Estimates, from a fitted model

For each compound: ML-estimated bulk modulus [GPa]; ML-estimated Debye temperature Θ_D [K]; ML-estimated heat of formation [eV per atom]; ML-estimated thermal conductivity k [W/(m K)]
Fe2W3O8 is 154 381 -1.8 5.3
F5 Rb2 Sm1 is 32.1 231 -3.7 1.33
Ir0.54Cu0.46 is 235 350 0.07 44.3
Al0.3Ga0.7PO4 is 38.8 431 -2.6 3.04
Cd2 Mo3 Pt1 is 184 303 -0.02 28.2
PI$_5$ (phosphorus pentaiodide) is 8.5 97.0 -0.08 0.79
Ir$_{0.3}$Rh$_{0.7}$ is 295 468 0.00 143
Y2Zr is 52 248 -0.06 12.2